Calculated results with some random noise added

diamond, complex of substitutional Mg on the C site and substitutional S on the C site at nearest-neighbour separation by approximate HSE06 => thermodynamic +1/0 level above the valence band 0.94 eV
hexagonal GaN, Cd_Ga-F_N pair by approximate HSE06 => (+1/-1) level measured from the valence band maximum 3.48 eV